Learned estimates of DFT results for known or invented materials (not calculations).

ML-r2SCAN meta-GGA run on Hf6N (P-3m1), (01-12) surface finished: surface energy = 2.0 J/m²
ML-r2SCAN meta-GGA run on BaAgGe (Pmma), (101) surface finished: surface energy = 0.6 J/m²
ML-r2SCAN meta-GGA run on YPt2Si2 (P4/nmm), (111) surface finished: surface energy = 1.4 J/m²
ML-r2SCAN meta-GGA run on Ga4Cu3Mg (I4/mmm), (114) slab finished: surface energy = 0.7 J/m²